| Formula | Space group | Method | Remark | Result |
|---|---|---|---|---|
| ZrGa on CdTe(110) | - | ML-r2SCAN | - | γ_int 0.43 J m-2 |
| MgCa3Te4 | Cmmm | ML-DD-r²SCANH with spin-orbit coupling | - | predicted E_g 2.63 eV |
| amorphous Al0.8Ti0.2O1.6 on GaAs | - | ML-r²SCAN with hybrid band edges | a learned potential made the glass; this method failed a lab check | electron tunneling barrier 1.63 eV |
| CoCaO4·H2O | P-1 | ML-HSE06 | - | predicted E_g 2.34 eV |